Surrogate-model predictions

Compound  Symmetry  Case  Method  Result
silicon  -  nearest-neighbor pair of interstitial Fe and a Cl_i interstitial  estimated HSE06  E_B (neutral) 0.7 eV
α-SnO  -  Fe_Sn substitutional defect in the first coordination shell of an extra Sn atom between lattice sites  surrogate HSE06  binding energy of the complex formed via Fe_Sn(0) + Sn_i(0) → Fe_Sn–Sn_i(0) 0.75 eV
zinc-blende ZnSe  -  single N atom replacing Se paired with W occupying one Zn site at nearest-neighbour distance  surrogate HSE06  binding energy of the 0 complex 0.89 eV
monoclinic Ga2O3  -  single Ba atom replacing Ga and Si at a site normally held by Ga side by side  ML-HSE06  pair binding energy (Ba_Ga(+1) + Si_Ga(+1) → Ba_Ga–Si_Ga(+2)) 0.17 eV
cubic InP  F-43m  Ga on In's site next to Mg on In's site  surrogate HSE06  complex binding energy, Ga_In(0) + Mg_In(-1) → Ga_In–Mg_In(-1) -0.01 eV
monoclinic HfO2  -  Li_Hf-Sc_Hf complex  surrogate HSE06  binding energy associated with Li_Hf(+1) + Sc_Hf(-1) → Li_Hf–Sc_Hf(0) 0.74 eV
ZnTe  F-43m  complex of B on the Zn site and substitutional Ta on the Zn sublattice  ML-HSE06  binding energy of the 0 complex 0.53 eV
bromellite (BeO)  -  Ba_Be-W_Be complex  ML-HSE06  binding energy of the neutral pair 0.42 eV
bixbyite Y2O3  -  nearest-neighbour pair of the Ga-on-Y substitution and substitutional N on the O site  ML-estimated HSE06  binding energy (positive if they attract) (Ga_Y(-2) + N_O(-1) → Ga_Y–N_O(-3)) -0.17 eV
θ-Al2O3  -  Te_O-Fe_i complex  estimated HSE06  binding energy (attraction positive) for Te_O(0) + Fe_i(+1) → Te_O–Fe_i(+1) 0.39 eV
zircon-type ZrSiO4  -  Hf at a Si site next to Si substituting for O  surrogate HSE06  binding energy (attraction positive) for Hf_Si(0) + Si_O(-1) → Hf_Si–Si_O(-1) 0.22 eV
rutile SnO2  -  Re substituting for Sn next to a Mn_i interstitial  ML-estimated HSE06  charge-neutral pair binding energy 0.74 eV
wurtzite GaN  -  complex of Sc in place of one Ga atom and Y replacing a Ga atom  ML-estimated HSE06  complex binding energy for total charge 0 0 eV
bulk 2H-WSe2  -  Ge occupying one W site next to a vacant Se site  ML-estimated HSE06  association energy for Ge_W(-1) + v_Se(0) → Ge_W–v_Se(-1) 0.62 eV
alpha-quartz SiO2  P3221  As_Si-Hf_Si complex  ML-estimated HSE06  binding energy (positive if they attract) (between neutral defects) 0.35 eV
zircon-type HfSiO4  -  Cu on Hf's site next to Si on Hf's site  ML-HSE06  defect-pair binding energy for Cu_Hf(-3) + Si_Hf(0) → Cu_Hf–Si_Hf(-3) 0.61 eV